Values estimated by a neural network for possibly hypothetical materials (not calculations):

Task: estimate the ML-r²SCAN result for Ho3CuSnS7 (P63).
Answer: electron polaron binding 44 meV

Q: What does ML-r²SCAN give for ordered Cd0.5Zn0.5S (Cm, No. 8)?
A: The electron polaron binding is 21 meV.